Estimated by a model fitted to DFT

Zr3Ge(100)/Re(10-10)
functional: surrogate r²SCAN+rVV10
work of separation: 4.35 J/m²

Pnma Ir2Si(010) on I4/mcm AgAuF4(110)
functional: surrogate r²SCAN+rVV10
remark: this method failed a lab check: work of separation
work of separation: 1.6 J/m²

Ta2C(0001)/TiTc(100)
functional: surrogate r²SCAN+rVV10
work of separation: 5.62 J/m²

LaSn3(110)/ScPd3(111)
functional: surrogate r²SCAN+rVV10
work of separation: 2.39 J/m²

P-3m1 Pd3P2S8(0001) on R-3m KYS2(0001)
functional: surrogate r²SCAN+rVV10
work of separation: 0.31 J/m²

Cu(001) on a KMgF3(110) substrate
functional: surrogate r²SCAN+rVV10
remark: this method failed a lab check: a work of adhesion's change between two substrates
work of separation: 0.53 J/m²

Y3Ge5(010)/Co2MnSn(111)
functional: surrogate r²SCAN+rVV10
work of separation: 3.24 J/m²

Fm-3m Co2FeAl(110) on I4/mmm Nd2O2Te(103)
functional: surrogate r²SCAN+rVV10
remark: this method failed a lab check: work of separation
work of separation: 1.63 J/m²